Throughout this document, values are a machine-learned model's estimates of what the named functional would produce, not calculations or measurements. Some random noise has been added.

Result for SiGe, ordered as zinc blende (the real alloy is random) with N substituting for Ge sitting right next to an interstitial Mn atom, estimated HSE06 level, neutral-state binding energy: about 2.0 eV.
Using estimated HSE06, we find that the interstitial trapping energy (energy before capture minus energy after, neutral charge states throughout) for a vacancy with two Ga on neighbouring lattice sites in Si with Pd at an interstitial site attached is 3.2 eV.
In estimated HSE06, the defect-defect binding energy associated with Pd substituting for Si in the first coordination shell of a single Pd atom replacing Si in SiGe, ordered as zinc blende (the real alloy is random) (remark: all defects neutral) is about 0.5 eV.
For the binding energy (cost of moving the two defects far apart, all species neutral) for Ti occupying one Ge site as a nearest neighbour of a substitutional Cu atom in germanium, the estimated HSE06 value is 1.1 eV.
In estimated HSE06, the total vacancy-dopant binding energy associated with a complex of one vacancy and one Mg and three Be on adjoining lattice sites in Ge (remark: all defects neutral) is 2.5 eV.
For the binding energy (cost of moving the two defects far apart, all species neutral) for an extra vanadium atom between lattice sites with the Bi-on-Si substitution as its nearest neighbour in SiGe, the estimated HSE06 value is -0.2 eV.
The estimated HSE06 number for the defect-defect binding energy of the nearest-neighbour configuration of Ru at a site normally held by Si and substitutional Be on the Ge site in SiGe (F-43m) (remark: all defects neutral) is 0.3 eV.
Evaluating the association energy (energy released on pairing, with all species neutral) for one S atom in place of a host Si atom adjacent to substitutional Ru on the Si site in SiGe, ordered as zinc blende (the real alloy is random) with estimated HSE06 gives about 1.5 eV.
